Rough figures, taken from calculations and perturbed at random

Formula & Space group & Case & Method & Remark & Result \\
\hline
HfZrO4 & Pc & W on Hf's site next to interstitial O, an ordered alloy & approximate DFT-HSE06 & W_Hf–O_i(-6) may not be converged; some electrons of W_Hf–O_i(-6) may be the host's own; some electrons of W_Hf(-4) may be the host's own & binding energy (positive if they attract) (W_Hf(-4) + O_i(-2) → W_Hf–O_i(-6)) -0.43 eV \\
monoclinic Ga$_{2}$O$_{3}$ & - & complex formed by a vacancy on the O sublattice and a vacancy on the O sublattice (VO–VO) & approximate DFT-HSE06 & - & binding energy (positive if they attract) (v_O(0) + v_O(0) → v_O–v_O(0)) 0.33 eV \\